Machine-learning estimates, not calculations

Crystal	Method	Remark	Work of separation [J/m²]
P6422 TaSi2(10-10) on Pm-3m TmIn3(110)	ML-r²SCAN+rVV10	-	2.76
I-42d CuInTe2(110) on Fm-3m SnF3(110)	ML-r²SCAN+rVV10	-	0.42
aluminum arsenide (110) (F-43m)/cadmium bromide (0001) (P6_3mc) interface	ML-r²SCAN+rVV10	-	0.17
SrPd2 (100) (Fd-3m)/tungsten (111) (Im-3m) interface	ML-r²SCAN+rVV10	-	3.25
tungsten disilicide (001) (I4/mmm)/zinc germanium arsenide (110) (I-42d) interface	ML-r²SCAN+rVV10	this method failed a lab check: work of separation	1.59
tantalum nitride (11-20) (P-6m2)/praseodymium hexaboride (111) (Pm-3m) interface	ML-r²SCAN+rVV10	-	3.08
rubidium fluoride (100) (Fm-3m)/Cu2ZnGeTe4 (001) (I-4) interface	ML-r²SCAN+rVV10	-	0.45
technetium (10-10) (P6_3/mmc)/rhodium monotelluride (10-10) (P6_3/mmc) interface	ML-r²SCAN+rVV10	-	2.52
P63/mmc Ru2B3(10-12) on P63/mmc InGaO3(0001)	ML-r²SCAN+rVV10	this method failed a lab check: work of separation	2.28
R-3m B6P(10-11) on I-42m Cu2HgSiTe4(110)	ML-r²SCAN+rVV10	-	1.2
ruthenium diboride (110) (Pmmn)/strontium cyanamide (01-12) (R-3m) interface	ML-r²SCAN+rVV10	this method failed a lab check: work of separation	1.46
platinum digermanide (110) (Pnnm)/SrCuAs (10-10) (P6_3/mmc) interface	ML-r²SCAN+rVV10	this method failed a lab check: work of separation	1.27
iron diarsenide (010) (Pnnm)/zirconia (110) (Pca2_1) interface	ML-r²SCAN+rVV10	-	0.96
lanthanum copper oxysulfide (001) (P4/nmm)/CZTSe (100) (I-4) interface	ML-r²SCAN+rVV10	-	0.9
Pm-3m TbMg(111) on R-3c AlF3(10-14)	ML-r²SCAN+rVV10	this method failed a lab check: work of separation	1.37
β-NaFeO2-type lithium gallate (010) covered by chromium (110)	ML-r²SCAN+rVV10	this method failed a lab check: a work of adhesion's change between two substrates	2.25
P-4m2 HgCdTe2(001) [zincblende (100)] on I-42d CuGaSe2(110)	ML-r²SCAN+rVV10	-	0.25
hafnium disulfide (0001) (P-3m1)/SiC2N4 (111) (Pn-3m) interface	ML-r²SCAN+rVV10	-	0.57
titanium diantimonide (110) (I4/mcm)/zirconium disulfide (0001) (P-3m1) interface	ML-r²SCAN+rVV10	this method failed a lab check: work of separation	0.56
Cu3Au (111) (Pm-3m)/lead iodide (0001) (P6_3mc) [4H polytype] interface	ML-r²SCAN+rVV10	this method failed a lab check: work of separation	0.43
cesium germanium iodide (11-20) (R3m)/germanium dioxide (100) (P4_2/mnm) interface	ML-r²SCAN+rVV10	-	0.3
dimolybdenum carbide (010) (Pbcn)/magnesium stannide (110) (Fm-3m) interface	ML-r²SCAN+rVV10	this method failed a lab check: work of separation	2.63
nickel carbide (10-14) (R-3c)/cadmium selenide (100) (F-43m) interface	ML-r²SCAN+rVV10	this method failed a lab check: work of separation	1.85
Fm-3m LaH2(110) on Fm-3m Ag(110)	ML-r²SCAN+rVV10	-	1.69